Estimated by a model fitted to DFT

film of TmTl(110) on HfPdSn(110) by ML-r²SCAN+rVV10 (remark: this method failed a lab check: work of separation) => work of separation 2.55 J/m²
film of LuRh2(100) on Bi2TeO5(100) by ML-r²SCAN+rVV10 (remark: this method failed a lab check: work of separation) => work of separation 2.12 J/m²
film of LiGa(110) on NiSi2(110) by ML-r²SCAN+rVV10 => work of separation 1.63 J/m²
I4/mmm Hf3Te2(001) on R-3m Sr2NI(10-14) by ML-r²SCAN+rVV10 (remark: this method failed a lab check: work of separation) => work of separation 0.38 J/m²
P-6m2 TaN(10-10) on Cmcm TaB(111) by ML-r²SCAN+rVV10 => work of separation 3.12 J/m²
film of Ag2BaS2(0001) on hexagonal Si3N4(0001) by ML-r²SCAN+rVV10 => work of separation 1.55 J/m²
P4/mmm PdHg(101) on Cmcm Zr3AlN(001) by ML-r²SCAN+rVV10 => work of separation 2.84 J/m²
P4/mcc TaTe4(100) on Fm-3m Mg2Sn(110) by ML-r²SCAN+rVV10 (remark: this method failed a lab check: work of separation) => work of separation 0.76 J/m²
Li(110) deposited on Sr-terminated orthorhombic perovskite-type SrSnO3(010) by ML-r²SCAN+rVV10 (remark: this method failed a lab check: a work of adhesion's change between two substrates) => work of separation 1.09 J/m²
P6422 TaSi2(0001) on R-3m KErTe2(10-11) by ML-r²SCAN+rVV10 (remark: this method failed a lab check: work of separation) => work of separation 0.85 J/m²
film of Sn2S3(001) on SiO2(101) [I-42d] by ML-r²SCAN+rVV10 => work of separation 1.46 J/m²
film of Fe(100) on NdPt2(100) by ML-r²SCAN+rVV10 => work of separation 3.52 J/m²
film of CaTiSiO5(100) on Na2HgO2(001) by ML-r²SCAN+rVV10 => work of separation 0.5 J/m²
Pb(111) deposited on zircon-type HfSiO4(101) by ML-r²SCAN+rVV10 (remark: this method failed a lab check: a work of adhesion's change between two substrates) => work of separation 0.71 J/m²
film of HfSiO4(101) on HfSe3(001) by ML-r²SCAN+rVV10 => work of separation 0.45 J/m²
film of Mg(10-11) on ZnSnF6(01-12) by ML-r²SCAN+rVV10 (remark: this method failed a lab check: work of separation) => work of separation 3.31 J/m²
film of TmMg(100) on Gd2BiO2(001) by ML-r²SCAN+rVV10 => work of separation 3.18 J/m²
Ti(0001) deposited on Pt-terminated delafossite-type PtCoO2(0001) by ML-r²SCAN+rVV10 (remark: this method has passed no lab check, and failed one on pairs that react) => work of separation 7.88 J/m²
Pnma Ni2Si(100) on R-3m Y2C(0001) by ML-r²SCAN+rVV10 => work of separation 3.22 J/m²
P4/mbm YB4(001) on P4132 Ta3Al2C(100) by ML-r²SCAN+rVV10 => work of separation 4.34 J/m²
film of GaAs(110) on SnO(001) by ML-r²SCAN+rVV10 => work of separation 0.43 J/m²
film of ScAuSn(110) on RbO(011) by ML-r²SCAN+rVV10 => work of separation 0.56 J/m²
film of Nb(110) on Sc2Si2O7(110) by ML-r²SCAN+rVV10 (remark: this method failed a lab check: work of separation) => work of separation 1.58 J/m²
film of ScGe(111) on Li3As(10-11) by ML-r²SCAN+rVV10 (remark: this method failed a lab check: work of separation) => work of separation 1.03 J/m²